Machine-learning estimates, not calculations

At the estimated r2SCAN+rVV10 level, a tetragonal TaP (101)/cubic TbHg (110) stack shows a work of separation W_sep of 2.71 J/m^2.
According to estimated r2SCAN+rVV10, an orthorhombic Ni2Si (101)/hexagonal Nb2GaC (0001) stack has a work of separation W_sep of 4.97 J/m^2.